amorphous Nb/Ta-doped BaO (20 cation % Nb and 4 cation % Ta)
functional: ML-r2SCAN with HSE06's shift
remark: a learned potential made the glass; this method failed a lab check
estimated Tauc bandgap E_g: 4.3 eV

amorphous titanium-arsenic-phosphorus-selenium (16 at.% Ti, 53 at.% As, 15 at.% P and 16 at.% Se)
functional: ML-r2SCAN with HSE06's shift
remark: a learned potential made the glass; this method failed a lab check
estimated Tauc bandgap E_g: 1.2 eV